Task: estimate the ML-r2SCAN+rVV10 result for BiAsSe3 (R-3, No. 148) (remark: without LO-TO splitting).
Answer: highest-frequency Γ mode without LO–TO splitting 242 cm^-1

Q: What does ML-r2SCAN+rVV10 give for KIn2BTe2S3 (I-4m2) (remark: without LO-TO splitting)?
A: The highest-frequency Γ mode without LO–TO splitting is 837 cm^-1.

Task: estimate the ML-r2SCAN result for Ba2ScInSe5 (Cmc2_1, No. 36) (remark: without LO-TO splitting).
Answer: highest-frequency Γ mode without LO–TO splitting 278 cm^-1

Q: What does ML-r2SCANh give for C28H28N2O8 (P-1) (remark: without LO-TO splitting)?
A: The highest-frequency Γ mode without LO–TO splitting is 3261 cm^-1.